Surrogate-model predictions for materials that may not exist (not calculations).

[ML-DFT-PBEsol] ordered RbCr₃Se₁.₅S₁.₅ (P3̄): formation energy = -0.6 eV per atom
[ML-DFT (r2SCAN)] LaC₉ (P6/mmm): bulk modulus B = 163 GPa
[ML-hybrid DFT (HSE06)] ReWVSe₃S₃ (P6₃), (101̄0) surface, from the bulk band edges: ionization energy = 5.4 eV
[ML-DFT (r2SCAN)] K11Li4Si3PO16 (P-42m), Li and Si on each other's sites, charge: 0: site-exchange energy for two neighboring atoms = 2.5 eV
[ML-DFT (r2SCAN)] Nb₁₀MnS₉ (P4/mmm): shear modulus = 54 GPa
[ML-DFT-PBEsol] FeCaSi (Cmme), (111) surface: E_surf = 1.2 J m-2
[ML-r2SCAN+rVV10] Ge₃Cd₄Te₆I₂ (P3m1), (011̄1) surface: ionization energy = 5.3 eV
[ML-r2SCAN+rVV10] Pt₂Hg₃Sr (I4̄m2): shear modulus = 21 GPa
[ML-DFT (r2SCAN)] Hf₀.₇₉Al₀.₁₁B₀.₁ glass (remark: a learned potential made the glass; the modulus is about 15% above a fully relaxed glass's): Young's modulus (Y) = 105 GPa
[ML-DFT (r2SCAN)] Ga₂Hf₂N (P6₃/mmc), (0001) surface: vacuum work function = 4.3 eV
[ML-PBEsol+SOC] Al₂Ba₃Si₂ (Immm): ρ(300 K) = 96 μΩ cm
[ML-DFT (r2SCAN)] Ba3Zr10Ni18Pd4Ru2 (P-6m2): plasma energy ħω_p = 2.2 eV